HfCoSb2 (Cmcm), (170) surface
functional: ML-r²SCAN
vacuum work function: 4.42 eV

Fe2S5O13 (P-1)
functional: ML-r2SCAN+rVV10
hole effective mass: 14.1 m0

As2Sn2S5 (P-3m1), (0001) surface
functional: ML-r²SCAN
VBM depth below vacuum: 5.57 eV

amorphous In65Zn19Ge16 oxide
functional: ML-r2SCAN+rVV10
remark: a learned potential made the glass
Young's modulus: 101 GPa

Ba2Y(CO3)2F3 (Pbcn), O on the F site, at the allowed chemical potentials that minimize its formation energy
functional: ML-r2SCAN with HSE06 band edges
remark: further charges may be stable
formation energy ΔE_f with the Fermi level at the center of the bandgap: 0.18 eV

PrBeSbO (P4/nmm), (102) surface, from the bulk band edges
functional: ML-r²SCAN
remark: 4f levels left out
VBM depth below vacuum: 3.82 eV

SiGe (001) covered by TaCo2Ga
functional: ML-r²SCAN
interface energy per unit area: 1.47 J/m^2

Pd (R-3m), dilute Mn solute
functional: ML-r2SCAN+rVV10
solution energy referenced to the solute's elemental chemical potential: -1.51 eV